Machine-learning estimates for known or invented materials (not simulated directly):

According to ML-r2SCAN meta-GGA, tetragonal NiPd$_4$Cu (space group P4/mmm, no. 123) has a Drude plasma frequency of 6.04 eV.

According to ML-r2SCAN meta-GGA, rhombohedral Sn$_5$C (space group R$\bar{3}$m, no. 166) has a Drude plasma frequency of 3.99 eV.

At the ML-r2SCAN meta-GGA level, Ba2ZnAu3As4 (space group P-4m2) shows a Drude plasma frequency of 3.99 eV.

According to ML-r2SCAN meta-GGA, tetragonal Zr$_5$Fe$_4$Ir (space group P4/mmm, no. 123) has a Drude plasma frequency of 3.59 eV.

According to ML-r2SCAN meta-GGA, pyrochlore In$_2$Ir$_2$O$_7$ has a Drude plasma frequency of 1.59 eV.

At the ML-r2SCAN meta-GGA level, tetragonal Mg$_3$NbPt$_{12}$ (space group P4/mmm, no. 123) shows a Drude plasma frequency of 4.13 eV.

According to ML-r2SCAN meta-GGA, monoclinic Ni$_5$Ir$_3$ (space group C2/c, no. 15) has a Drude plasma frequency of 4.00 eV.

At the ML-r2SCAN meta-GGA level, La4Si7GePd12 (space group P-421m) shows a Drude plasma frequency of 3.75 eV.

At the ML-r2SCAN meta-GGA level, monoclinic CaMgTiNiPd$_3$As$_4$ (space group Pm, no. 6) shows a Drude plasma frequency of 2.06 eV.

According to ML-r2SCAN meta-GGA, tetragonal Mg$_6$Sc$_3$In$_2$Ga (space group P4/mmm, no. 123) has a Drude plasma frequency of 4.10 eV.

At the ML-r2SCAN meta-GGA level, Ga15Ag5Ir6Pt (space group P4mm) shows a Drude plasma frequency of 4.07 eV.

According to ML-r2SCAN meta-GGA, orthorhombic Sc$_2$Pt$_2$Zn (space group Immm, no. 71) has a Drude plasma frequency of 4.39 eV.

According to ML-r2SCAN meta-GGA, tetragonal Ti$_4$IrZn (space group P4/mmm, no. 123) has a Drude plasma frequency of 3.29 eV.

According to ML-r2SCAN meta-GGA, monoclinic Sr$_4$Sc$_2$Al$_{11}$Ga$_4$Pt$_3$ (space group C2/c, no. 15) has a Drude plasma frequency of 2.70 eV.

At the ML-r2SCAN meta-GGA level, orthorhombic ZrNiBeB (space group Cmcm, no. 63) shows a Drude plasma frequency of 4.28 eV.

At the ML-r2SCAN meta-GGA level, Ta3Fe4NiB3C (space group P-4m2) shows a Drude plasma frequency of 2.39 eV.